cesium bismuth telluride (Cs3Bi7Te12) (Cm, #8)
functional: ML-r2SCAN
elastic shear modulus: 12.4 GPa

In15.9Al10.9Sn8.9Zn3.1O61.2 glass
functional: ML-r2SCAN+rVV10
remark: a learned potential made the glass
material density: 5.86 g/cm³